ML estimates for known or invented materials (not calculations)

We ran ML-r2SCAN with HSE06 band edges on Ca on the Zn site in Ba1 Ca1 P2 Zn1 [Cmc2<sub>1</sub>] (at the chemical potential limit most favorable to the defect) (remark: further charges may be stable) and found that its defect formation energy with E<sub>F</sub> halfway between the VBM and CBM is 0.78 eV.
We ran ML-r2SCAN+rVV10 with HSE06 band edges on a N-on-Se substitution in HfSe<sub>2</sub> (hafnium diselenide) [P-3m1] (at the chemical potential limit most favorable to the defect) (remark: further charges may be stable) and found that its defect formation energy with E<sub>F</sub> halfway between the VBM and CBM is 0.69 eV.
We ran an ML model of the study of a defect (r2SCAN, against HSE06's band edges, with one trapped carrier's self-interaction removed) on a H interstitial in Al2 Ge1 O5 [C2/c] (remark: further charges may be stable) and found that its formation energy of the defect with the Fermi level at mid-gap, under growth conditions that favour it is 1.06 eV.
When a C-on-Sb substitution in Al1 Ga1 In1 Sb3 [Imm2] (at the chemical potential limit most favorable to the defect) is calculated with ML-r2SCAN+rVV10 with HSE06 band edges (remark: further charges may be stable), the defect formation energy with E<sub>F</sub> halfway between the VBM and CBM is 2.12 eV.
We ran an ML model of the study of a defect (r2SCAN, against HSE06's band edges) on a Si interstitial in Al1 Au1 Te2 [I-42d] (remark: further charges may be stable) and found that its formation energy of the defect with the Fermi level at mid-gap, under growth conditions that favour it is 2.56 eV.
We ran ML-r2SCAN with HSE06 band edges on a Li-on-Mg substitution in Mg3 O4 Zn1 [Pm-3m] (at the chemical potential limit most favorable to the defect) (remark: further charges may be stable) and found that its defect formation energy with E<sub>F</sub> halfway between the VBM and CBM is -0.66 eV.
When interstitial H in GeSb2Te4 [R3m] (in the growth that favours it most) is calculated with ML-r2SCAN+rVV10 with HSE06 band edges (remark: further charges may be stable), the defect formation energy with E<sub>F</sub> halfway between the VBM and CBM is 1.55 eV.
When a F-on-Se substitution in Ga3 Ge2 Ir3 Se11 [Pnma] (at the chemical potential limit most favorable to the defect) is calculated with ML-r2SCAN+rVV10 with HSE06 band edges (remark: further charges may be stable), the defect formation energy with E<sub>F</sub> halfway between the VBM and CBM is 1.56 eV.